Machine-learning estimates for possibly hypothetical materials (not simulated directly)

Mg$_{2}$RhSi (P2$_{1}$/m, monoclinic)
functional: ML-r²SCAN
resistivity ρ at 300 K: 19.0 μΩ-cm

YV$_{2}$ (P6$_{3}$/mmc, hexagonal)
functional: ML-PBEsol+SOC
resistivity ρ at 300 K: 162 μΩ-cm

Zr$_{7}$As$_{4}$ (C2/m, monoclinic)
functional: ML-PBEsol
resistivity ρ at 300 K: 120 μΩ-cm

HoScF$_{4}$ (P6/mmm, hexagonal)
functional: ML-r²SCAN
resistivity ρ at 300 K: 76 μΩ-cm

Mn$_{2}$Nb$_{4}$Fe$_{3}$Mo$_{3}$ (R$\bar{3}$m, rhombohedral)
functional: ML-r²SCAN
resistivity ρ at 300 K: 96 μΩ-cm

SrPtSb$_{2}$ (P4/mmm, tetragonal)
functional: ML-r²SCAN
resistivity ρ at 300 K: 43.4 μΩ-cm

In$_{3}$Se$_{4}$ (R$\bar{3}$m, rhombohedral)
functional: ML-r²SCAN
resistivity ρ at 300 K: 77 μΩ-cm

Ca3Al5 (Cmcm)
functional: ML-r²SCAN
resistivity ρ at 300 K: 32.9 μΩ-cm

Al$_{2}$SiB$_{2}$ (P3m1, trigonal)
functional: ML-r²SCAN
resistivity ρ at 300 K: 9.0 μΩ-cm

Hf3BeB5 (Imma)
functional: ML-r²SCAN
resistivity ρ at 300 K: 10.1 μΩ-cm

Sc$_{2}$GaBi$_{2}$Mo$_{4}$As$_{3}$ (R32, rhombohedral)
functional: ML-r²SCAN
resistivity ρ at 300 K: 99 μΩ-cm

MgInAl2 (P4mm)
functional: ML-PBEsol
resistivity ρ at 300 K: 4.9 μΩ-cm

YRuSi (Pnma, orthorhombic)
functional: ML-r²SCAN
resistivity ρ at 300 K: 74 μΩ-cm

LiGaSb (F$\bar{4}$3m, cubic)
functional: ML-r²SCAN
resistivity ρ at 300 K: 28.9 μΩ-cm

MgNbAlPd$_{3}$Au (Cm, monoclinic)
functional: ML-r²SCAN
resistivity ρ at 300 K: 32.3 μΩ-cm

V$_{14}$HgO$_{8}$ (P321, trigonal)
functional: ML-r²SCAN
resistivity ρ at 300 K: 105 μΩ-cm

V$_{5}$Ni$_{3}$Ge$_{4}$ (I4/mcm, tetragonal)
functional: ML-r²SCAN
resistivity ρ at 300 K: 133 μΩ-cm

Ta$_{2}$WC$_{3}$ (P6$_{3}$/mmc, hexagonal)
functional: ML-PBEsol
resistivity ρ at 300 K: 27.9 μΩ-cm

Sr$_{2}$BeCo$_{3}$Si$_{4}$ (C222, orthorhombic)
functional: ML-r²SCAN
resistivity ρ at 300 K: 23.0 μΩ-cm

KGaTe (Imma)
functional: ML-r²SCAN
resistivity ρ at 300 K: 65 μΩ-cm

Al$_{6}$Bi$_{2}$SbTe$_{3}$ (Pmn2$_{1}$, orthorhombic)
functional: ML-PBEsol+SOC
resistivity ρ at 300 K: 38.6 μΩ-cm

Th$_{2}$Zr$_{24}$Sn$_{12}$N$_{11}$O$_{3}$ (Amm2, orthorhombic)
functional: ML-r²SCAN
resistivity ρ at 300 K: 48 μΩ-cm

Nb3Si (Fm-3m)
functional: ML-r²SCAN
resistivity ρ at 300 K: 64 μΩ-cm

HoScTi$_{2}$B$_{5}$ (P6/mmm, hexagonal)
functional: ML-r²SCAN
resistivity ρ at 300 K: 19.7 μΩ-cm